Properties predicted by machine learning for known or invented materials (not simulated directly).

With ML-r²SCAN+rVV10, we obtain for Mg3Te2Se in #164 an estimated direct-gap volume deformation potential a_V of -1.53 eV. Calculations on Cr2Mg2OF6 in #227 with ML-r²SCAN+U yield an estimated direct-gap volume deformation potential a_V of -0.69 eV. With ML-r²SCAN+U, we obtain for Bi2MnCrO6 in #1 an estimated direct-gap volume deformation potential a_V of 1.98 eV. Calculations on CsLaMo2O8 in #194 with ML-r2SCAN meta-GGA yield an estimated direct-gap volume deformation potential a_V of 0.10 eV. With ML-r2SCAN meta-GGA, we obtain for Mg3O5 in Cc an estimated direct-gap volume deformation potential a_V of -2.83 eV. With ML-r²SCAN+rVV10, we obtain for CaSb2F12 in #2 an estimated direct-gap volume deformation potential a_V of 0.36 eV. Calculations on La3Gd3PdO12 in R32 with ML-r2SCAN meta-GGA yield an estimated direct-gap volume deformation potential a_V of 0.28 eV.